Surrogate-model predictions

ML-estimated HSE06 predicts that Si on Al's site next to Sr on Al's site in alpha-Al2O3 in R-3c (remark: shallow levels aren't counted) has a transition level (-4/-2) above E_v of 7.96 eV.